Estimated by a model fitted to DFT

Compound; Space group; Case; Method; Migration barrier [eV]
WS2; P63/mmc; Ca migration by the interstitial mechanism, bulk 2H, charge +2; ML-HSE06; 1.41